Rough figures, taken from calculations and perturbed at random

* h-boron nitride, substitutional carbon on the nitrogen site (C(N)): approximate DFT-HSE06 (+/0) charge transition level above the VBM -0.05 eV
* 2H-molybdenum(IV) sulfide (space group P63/mmc, hexagonal), vacancy–vacancy complex (V(S)–V(S)): approximate DFT-HSE06 E_bind for V(S)^{-} + V(S)^{0} → (V(S)–V(S))^{-} (positive = bound) 0.15 eV